Estimates for ideal, clean interfaces

crystal	theory	remark	work of separation [J/m²]
film of cubic HfO2(111) on cubic BaZrO3(100)	ML-r²SCAN+rVV10	-	1.47
film of orthorhombic BaPd(111) on trigonal HfS2(0001)	ML-r²SCAN+rVV10	this method failed a lab check: work of separation	1.04
TiAl(101) in contact with RuB2(210) (ruthenium diboride structure)	ML-r²SCAN+rVV10	this method has passed no lab check, and failed one on pairs that react	3.95
film of hexagonal ScB2(0001) on hexagonal TiB2(10-11)	ML-r²SCAN+rVV10	-	4.79
C2/m CoGe(100) on Fm-3m Xe(111)	ML-r²SCAN+rVV10	this method failed a lab check: work of separation	0.28
film of CsCl-type HoHg(100) on monoclinic CuAl(10-1)	ML-r²SCAN+rVV10	-	2.98
film of monoclinic Pd7Se2(001) on cubic ScPt(110)	ML-r²SCAN+rVV10	-	2.96
film of cubic TiRu(110) on kagome CoSn(10-10)	ML-r²SCAN+rVV10	-	3.68
film of rhombohedral BiI3(01-12) on rhombohedral Sb2Te2Se(0001)	ML-r²SCAN+rVV10	-	0.2
film of cubic Ir3Ge7(100) on orthorhombic V3B4(001)	ML-r²SCAN+rVV10	-	3.7
film of bcc K(100) on rhombohedral Bi(0001)	ML-r²SCAN+rVV10	-	0.58
film of orthorhombic SrSn(001) on hexagonal Mg(0001)	ML-r²SCAN+rVV10	-	0.96
I4/mmm HfH2(101) on C2/m Ca3V2O8(11-2)	ML-r²SCAN+rVV10	this method failed a lab check: work of separation	1.34
film of β-Mn-type Mo3Al2C(100) on orthorhombic TiSi(110)	ML-r²SCAN+rVV10	-	3.51
film of tetragonal Hf2Si(001) on tetragonal SrHBr(001)	ML-r²SCAN+rVV10	this method failed a lab check: work of separation	0.64
film of trigonal Ta2C(10-10) on cubic BAs(100)	ML-r²SCAN+rVV10	this method failed a lab check: work of separation	4.08
film of cubic LaMg(110) on tetragonal V3B2(100)	ML-r²SCAN+rVV10	-	3.15
film of tetragonal Mo5Si3(100) on cubic ScN(100)	ML-r²SCAN+rVV10	this method failed a lab check: work of separation	2.16
film of tetragonal VNi3(001) on rock-salt PaAs(100)	ML-r²SCAN+rVV10	-	3.59
film of monoclinic Ga2O3(100) on cubic CsPbBr3(100)	ML-r²SCAN+rVV10	-	0.47
film of monoclinic NbSe3(001) on tetragonal TiAlN2(001) [rock salt (100)]	ML-r²SCAN+rVV10	-	1.48
film of hexagonal AuSn(10-10) on hexagonal WC(10-10)	ML-r²SCAN+rVV10	-	1.67
film of fcc Rh(110) on tetragonal Ba2SnO4(001)	ML-r²SCAN+rVV10	this method failed a lab check: work of separation	1.02
Pm-3m ScPd3(111) on P63/mmc Co(10-10)	ML-r²SCAN+rVV10	-	3.47